According to ML-r2SCAN, Mg2YNaS4 (No. 14) has a ΔEf of -1.87 eV/atom. At the ML-r2SCAN with HSE06 band edges level, GaN (0001) covered by α-FeSi2 (remark: this method failed a lab check) shows an n-type barrier height of 0.74 eV. At the ML-r2SCAN+rVV10 level, SrHg2Se3 (No. 164) (temp. 300 K) shows a monoisotopic lattice thermal conductivity of 0.65 W/m·K. According to ML-r2SCAN, Pt0.81B0.19 metallic glass (remark: a learned potential made the glass; the modulus is about 15% above a fully relaxed glass's) has an elastic modulus of 101 GPa. According to ML-r2SCAN+rVV10, rhombohedral KDyS2 (10-14)/tetragonal TlInSe2 (110) (remark: this method failed a lab check) has a work of separation of 0.36 J m⁻². According to ML-r2SCAN+rVV10, a-B0.3Hf0.28Ti0.22Nb0.2O1.95 (remark: a learned potential made the glass) has a formation energy per atom of -3.10 eV/atom. At the ML-r2SCAN level, a-Te0.62As0.27Si0.11 (remark: a learned potential made the glass) shows a static relative permittivity of 20.1. At the ML-r2SCAN level, NbTi on amorphous ZrO2 (remark: a learned potential made the glass; this method failed a lab check) shows an eWF of 3.83 eV. At the ML-r2SCAN+rVV10 with HSE06 band edges level, single-layer PtS2/NbC (100) (remark: this method failed a lab check) shows an n-type barrier height of 0.70 eV. According to ML-r2SCAN with HSE06's shift, Hf₂₈.₇Al₂.₃Nb₂.₃O₆₆.₇ glass (remark: a learned potential made the glass; this method failed a lab check) has a predicted Tauc gap energy ET of 4.60 eV. According to ML-r2SCAN with HSE06's shift, a-Ta0.82Ge0.11Bi0.07O2.38 (remark: a learned potential made the glass; this method failed a lab check) has a predicted Tauc gap energy ET of 4.63 eV. According to ML-r2SCAN, Mg2OS (No. 122) has an average lattice thermal conductivity κL at 300 K without isotope scattering (Boltzmann transport equation, r2SCAN) of 19.8 W/m·K. At the ML-r2SCAN level, Y8Al3Si9Ni4 (No. 191) shows a rigidity modulus of 75 GPa. According to ML-r2SCAN+rVV10, a-Sn0.4Zn0.27Al0.19Mg0.14O1.5 (remark: a learned potential made the glass) has a formation energy per atom of -2.13 eV/atom. At the ML-r2SCAN+rVV10 level, Ca2Sr3O4Cl2 (No. 139) shows a conduction-band effective mass of 0.52 m₀. At the ML-r2SCAN and r2SCAN+rVV10 level, InAgSeS (No. 9) shows a static εr of 10.4. According to ML-r2SCAN+rVV10, a (011)-oriented NaCsSiS3 surface (No. 2) has a γ_surf of 0.26 J m⁻². According to ML-r2SCAN, Pt3VCa2Si4 (No. 115) has a free-carrier plasma frequency of 2.93 eV. According to ML-r2SCAN+rVV10, two-layer MnCoAs4 (remark: this method failed a lab check) has a work of separation of 0.506 J m⁻². At the ML-r2SCAN with HSE06 band edges level, an O vacancy (VO) in GdRb3Si2O7 (No. 2) (in the growth regime where the defect forms most readily) (remark: further charges may be stable) shows a formation energy for EF in the middle of the band gap of 0.87 eV. According to ML-r2SCAN+rVV10, marcasite-type CuSe2 (010)/tetragonal MgF2 (100) (remark: this method failed a lab check) has a work of separation of 0.24 J m⁻². According to ML-r2SCAN+rVV10, the (11-20) surface of RbKSn2Bi2 (P3m1) has a γ_surf of 0.47 J m⁻². According to ML-HSE06, an Ag vacancy (VAg) in AgTb3SiS7 (No. 173) (remark: further charges may be stable; 4f levels left out) has a (1+/0) level relative to the valence band maximum of 0.45 eV. At the ML model of a dielectric-dependent hybrid + spin-orbit coupling level, AgNbO3/KNbO3 on NaNbO3(001) (remark: this method failed a lab check) shows a band offset VBM(first layer) − VBM(second layer) of 0.98 eV. According to ML-r2SCAN, Al5Si5C3N7 (No. 47) has a rigidity modulus of 152 GPa. According to ML-r2SCAN+rVV10, Rb3BSb2 (No. 72) has an effective hole mass of 1.02 m₀. According to ML-r2SCAN+rVV10, amorphous In64Ga28Zn8 oxide (remark: a learned potential made the glass) has an elastic modulus of 109 GPa. At the ML-revTPSS level, Al4GaSr (No. 51) shows a ΔEf of -0.19 eV/atom. At the ML-r2SCAN level, trigonal Rb2GeF6 (temp. 300 K) shows a monoisotopic lattice thermal conductivity of 1.24 W/m·K. According to an ML model of a dielectric-dependent hybrid + spin-orbit coupling, the KxAg1−xNbO3 (x = 0.5)–BaxSr1−xTiO3 (x = 0.5) heterointerface (substrate: SrTiO3(001)) (remark: this method failed a lab check) has a band offset CBM(second layer) − CBM(first layer) of 0.50 eV. At the ML-r2SCAN level, Y2CoOs3Si4 (P42/mcm) shows a free-carrier plasma frequency of 3.84 eV. At the ML-r2SCAN level, a-SiO2/(Rb,Ta)Ox/a-HfO2 (Rb:Ta = 50:50 in the interlayer) (remark: a learned potential made the glass; this method failed a lab check; the HfO2 is largely crystalline) shows a shift in threshold voltage of -1.183 V.